| crystal | symmetry | case | functional | ΔE for site exchange of a nearby atom pair [eV] |
|---|---|---|---|---|
| ordered GeTe0.875S0.125 | R3m | pair of Ge_Te and Te_Ge antisite defects, charge: 0 | ML-r²SCAN+rVV10 | 1.24 |
| As2 Au2 Ni1 | P21/c | pair of Au_Ni and Ni_Au antisite defects, charge: 0 | ML-r2SCAN meta-GGA | 0.81 |
| Al5 Co1 Nb5 Y2 | Cm | pair of Nb_Y and Y_Nb antisite defects, charge: 0 | ML-r2SCAN meta-GGA | 1.40 |
| Co1 Ge3 Y1 | Cmmm | pair of Ge_Co and Co_Ge antisite defects, charge: 0 | ML-r2SCAN meta-GGA | 1.89 |